Estimated by a model fitted to DFT

* Mg(0001) on top of Co₂B(211): ML-predicted r2SCAN+rVV10 W_sep 2.81 J m⁻²
* Pt(001)/Ti₂N(101): ML-predicted r2SCAN+rVV10 (remark: this method has passed no lab check, and failed one on pairs that react) W_sep 4.68 J m⁻²
* Hf(0001) on top of Co₂MnGa(100): ML-predicted r2SCAN+rVV10 W_sep 5.11 J m⁻²
* MnF₂(100) on top of ZnSe(110): ML-predicted r2SCAN+rVV10 W_sep 0.34 J m⁻²
* TbTe(100) on top of CoAl(100): ML-predicted r2SCAN+rVV10 W_sep 2.86 J m⁻²
* PdP₂O₆(010) on top of ZnTe(110): ML-predicted r2SCAN+rVV10 W_sep 0.42 J m⁻²
* Nb₆C₅(111̄) on top of NbRh₃(111): ML-predicted r2SCAN+rVV10 W_sep 3.84 J m⁻²
* TiO(201̄) on top of YGa₂(0001): ML-predicted r2SCAN+rVV10 W_sep 1.96 J m⁻²